Surrogate-model predictions

At the surrogate r2SCAN+rVV10 level, a cubic Mo₃Si(110)/cubic Sc₂O₃(110) junction (remark: this method failed a lab check: work of separation) shows a work of separation of 2.17 J/m2.